Surrogate-model predictions for possibly hypothetical materials.

[ML-r2SCAN] LiBaAsSe3(0001) surface [P-3, #147], from the bulk band edges: ionization potential (IP) = 4.76 eV
[ML-PBEsol] Y6Ag2C(001) surface [P2_1/c, #14]: work function φ = 3.06 eV
[ML-r2SCAN+rVV10] Ta2Sb6TeO16 [P2, #3]: valence-band hole effective mass = 3.8 m_0
[ML-r2SCAN] VGe2 on top of AlAs (001): interface energy E_int = 1.25 J/m^2
[ML-r2SCAN+rVV10] Ca3WO6 (10-1) grown on SiO2 (100) [P4_12_12] (remark: this method failed a lab check): work of interfacial separation = 2.99 J/m^2
[ML-r2SCAN] BaZnSb2O5 [C2/c, #15]: valence-band hole effective mass = 2.33 m_0
[ML-r2SCAN] PtSi on top of diamond (100): interface energy E_int = 3.87 J/m^2
[ML-r2SCAN] UNbC2(112) surface [Pnma, #62]: work function φ = 3.70 eV